Calculated results with some random noise added

We ran approximate HSE06 on a complex of a vacancy left by a missing O atom and Ti at a site normally held by Hf at nearest-neighbour separation in hafnon, HfSiO4 and found that its defect-pair binding energy for Ti_Hf(-2) + v_O(0) → Ti_Hf–v_O(-2) is 0.72 eV.
When the 1NN complex of Al substituting for C with S on the C sublattice in diamond is calculated with approximate HSE06, the binding energy (positive if they attract) (Al_C(-1) + S_C(+2) → Al_C–S_C(+1)) is 2.62 eV.
We ran approximate HSE06 on N on O's site next to Ti on Hf's site in HfO2 (Pca21) and found that its binding energy (positive if they attract) (N_O(+3) + Ti_Hf(0) → N_O–Ti_Hf(+3)) is 1.44 eV.
When Zr occupying one In site as a nearest neighbour of Ga substituting for In in bixbyite In2O3 is calculated with approximate HSE06, the E_B (neutral) is 0.19 eV.
We ran approximate HSE06 on tin on the indium site paired with a missing indium atom in zinc-blende InP (remark: Sn_In–v_In(0) can rearrange into a lower defect; Sn_In–v_In can rearrange into a lower defect; v_In(0) can rearrange into a lower defect; the host may rearrange around v_In(0); v_In can rearrange into a lower defect) and found that its binding energy for all-neutral constituents is 1.01 eV.
We ran approximate HSE06 on the La-on-Zr substitution in the first coordination shell of the La_Zr substitutional defect in monoclinic ZrO2 (P21/c) (remark: the host may rearrange around La_Zr–La_Zr(+2); the host may rearrange around La_Zr(+1)) and found that its binding energy (positive if they attract) (La_Zr(+1) + La_Zr(+1) → La_Zr–La_Zr(+2)) is 0.52 eV.
When a complex of one Ga atom in place of a host Cd atom and a vacancy left by a missing Te atom at nearest-neighbour separation in zinc-blende CdTe is calculated with approximate HSE06, the binding energy evaluated at mid-gap is -0.33 eV.
When Mg in place of one B atom next to a vacancy on the B site in cubic BN is calculated with approximate HSE06 (remark: Mg_B–v_B(+1) can rearrange into a lower defect; the host may rearrange around Mg_B–v_B(+1); Mg_B–v_B can rearrange into a lower defect), the complex binding energy for total charge +1 is 1.36 eV.
We ran approximate HSE06 on N on Si's site next to Zn on Si's site in silicon and found that its binding energy (positive if they attract) (between neutral defects) is 1.73 eV.
When Cu at a Zn site paired with a N_O substitution in wurtzite ZnO is calculated with approximate HSE06, the binding energy (positive if they attract) (Cu_Zn(0) + N_O(-1) → Cu_Zn–N_O(-1)) is 0.1 eV.
When the O_P-S_P complex in zinc-blende GaP is calculated with approximate HSE06 (remark: the host may rearrange around O_P–S_P(0)), the binding energy in the neutral charge state is 1.99 eV.
We ran approximate HSE06 on a nearest-neighbor pair of a vacant Y site and a V_O vacancy in bixbyite Y2O3 (remark: the host may rearrange around v_O–v_Y(+3); the host may rearrange around v_Y(+1)) and found that its energy gain upon v_O(+2) + v_Y(+1) → v_O–v_Y(+3) is 1.48 eV.
We ran approximate HSE06 on Al on Ge's site next to interstitial Li in Ge-I and found that its pair binding energy for a Fermi level at mid-gap is 0.72 eV.
When a nearest-neighbor pair of Sc replacing a Ga atom and As substituting for N in wurtzite GaN is calculated with approximate HSE06, the stabilization energy of the pair in As_N(+1) + Sc_Ga(0) → As_N–Sc_Ga(+1) is -0.14 eV.
When the O_C-V_Si pair in 3C-SiC is calculated with approximate HSE06 (remark: v_Si can rearrange into a lower defect), the neutral binding energy is 5.49 eV.
When Be at a site normally held by Al directly beside Li substituting for Al in wurtzite AlN is calculated with approximate HSE06, the charge-conserving binding energy for Be_Al(0) + Li_Al(+1) → Be_Al–Li_Al(+1) is 0.52 eV.
When Si on Ga's site next to a vacancy of As in zinc-blende GaAs (F-43m) is calculated with approximate HSE06 (remark: Si_Ga–v_As can rearrange into a lower defect; v_As can rearrange into a lower defect), the pair binding energy at total charge 0 is 0.36 eV.
When Zn at a site normally held by Ga next to the V_As defect in CuAu-I ordered InGaAs2 (P-4m2) (an ordered alloy) is calculated with approximate HSE06, the binding energy (positive if they attract) (Zn_Ga(-1) + v_As(+1) → Zn_Ga–v_As(0)) is 0.78 eV.
We ran approximate HSE06 on N on O's site next to W on In's site in InGaZnO4 (P2/m) (an ordered alloy) and found that its binding energy of the complex formed via N_O(-1) + W_In(+2) → N_O–W_In(+1) is 1.5 eV.
We ran approximate HSE06 on F on the O sublattice adjacent to a single C atom replacing O in α-Al2O3 and found that its binding energy (attraction positive) for C_O(+1) + F_O(+1) → C_O–F_O(+2) is -0.68 eV.
When the Ge_Si-N_O complex in alpha-quartz SiO2 (P3221) is calculated with approximate HSE06, the complex binding energy for total charge +2 is 0.36 eV.
When a single Mg atom replacing Ti in the first coordination shell of F at a site normally held by O in anatase TiO2 (I41/amd) is calculated with approximate HSE06, the defect-pair binding energy for F_O(+1) + Mg_Ti(-2) → F_O–Mg_Ti(-1) is 0.22 eV.
We ran approximate HSE06 on an extra, interstitial H atom beside a Cl atom occupying a Se site in zinc-blende ZnSe and found that its binding energy with pair and constituents neutral is 2.27 eV.
We ran approximate HSE06 on a vacancy on the magnesium site beside nitrogen replacing an oxygen atom in rock-salt MgO (remark: N_O–v_Mg can rearrange into a lower defect) and found that its fixed-charge binding energy for N_O(+1) + v_Mg(-2) → N_O–v_Mg(-1) is 1.54 eV.
We ran approximate HSE06 on an empty Mo lattice site next to Nb occupying one Mo site in bulk 2H-MoS2 (remark: Nb_Mo–v_Mo(-3) may not be converged; v_Mo(-3) may not be converged) and found that its complex binding energy with E_F at the conduction band's bottom is -0.66 eV.
When Nb on W's site next to P on Se's site in 2H-WSe2 (P63/mmc) is calculated with approximate HSE06, the binding energy (positive if they attract) (Fermi level at the conduction band's bottom) is -0.46 eV.
We ran approximate HSE06 on B on Ge's site next to interstitial H in zinc-blende SiGe (an ordered alloy) and found that its binding energy (positive if they attract) (between neutral defects) is 1.17 eV.
When the Mg_Al-N_O complex in rhombohedral LaAlO3 (R-3c) is calculated with approximate HSE06, the binding energy of the complex formed via Mg_Al(-1) + N_O(+3) → Mg_Al–N_O(+2) is 0.99 eV.
We ran approximate HSE06 on Al at a Si site paired with C on the N site in orthorhombic Si2N2O and found that its pair binding energy (Al_Si(-1) + C_N(-1) → Al_Si–C_N(-2)) is -1.71 eV.
When one Zr atom in place of a host La atom and one O atom in an interstitial position on neighbouring sites in hexagonal La2O3 (P-3m1) is calculated with approximate HSE06, the binding energy for Zr_La(+1) + O_i(0) → Zr_La–O_i(+1) is 0.47 eV.
We ran approximate HSE06 on nitrogen replacing an oxygen atom next to zirconium replacing a gallium atom in monoclinic Ga2O3 and found that its association energy for N_O(+1) + Zr_Ga(+1) → N_O–Zr_Ga(+2) is -0.56 eV.
When a complex of a Be_B substitution and a Si_As substitution in zinc-blende BAs is calculated with approximate HSE06, the binding energy of the complex formed via Be_B(-1) + Si_As(-1) + 2 h⁺ → Be_B–Si_As(0) is -0.27 eV.